Approximate values from a learned model (not calculations):

Within ML-r2SCAN+rVV10, C₄H₉Br₂NO₂Pb₂ (P-1) is found to have a valence-band hole effective mass of 1.6 m_e.
C₂₁H₁₅ClO₂Te (R3m) was studied in ML-r2SCAN+rVV10, where its valence-band hole effective mass equals 8 m_e.
CaNaF5 (P-1) was studied in ML-DFT (r2SCAN), where its valence-band hole effective mass equals 8 m_e.
Within ML-r2SCAN+rVV10, KLiThCl₆ (P-31c) is found to have a valence-band hole effective mass of 13 m_e.